Estimated by a model fitted to DFT

Zn(0001)/OsB2(210) (ruthenium diboride type)
functional: ML-r2SCAN+rVV10
remark: this method has passed no lab check, and failed one on pairs that react
interfacial cleavage energy: 2.1 J m⁻²

HfTe2(0001)/Ta3B2(111) interface
functional: ML-r2SCAN+rVV10
work of separation (WoS): 1.3 J m⁻²

P42/mnm MoO2(001) on Fm-3m Ir2P(100)
functional: ML-r2SCAN+rVV10
work of separation (WoS): 2.5 J m⁻²

V2B3(111)/LaCu2(10-10) interface
functional: ML-r2SCAN+rVV10
work of separation (WoS): 3.1 J m⁻²

Nb3Pt(100)/TbMg(110) interface
functional: ML-r2SCAN+rVV10
work of separation (WoS): 3 J m⁻²

ZnGeAs2(110)/CaF2(110) interface
functional: ML-r2SCAN+rVV10
work of separation (WoS): 0.6 J m⁻²

P63/mmc Zr(10-10) on I4/mcm Mo5Ge3(100)
functional: ML-r2SCAN+rVV10
work of separation (WoS): 3.7 J m⁻²

P4/mmm Sr2Nb5O9(001) on Pm-3m RbCaF3(100)
functional: ML-r2SCAN+rVV10
remark: this method failed a lab check: work of separation
work of separation (WoS): 1.2 J m⁻²